Calculated results with some random noise added

polar orthorhombic HfO2, complex of Ta substituting for Hf and a H interstitial by approximate HSE06 → energy of the -1/-2 transition above the valence band top 5.16 eV
α-Al2O3, Ca_Al-Zn_Al complex by approximate HSE06 → transition level below conduction band (0/-1) 6.87 eV